# A fitted model's guesses

ML-r2SCAN+rVV10 gives Ca and Y on each other's sites in Ca3Y2Sb4 (P212121) (charge: 0) a formation energy of a pair of neighbouring anti-site defects of 0.43 eV.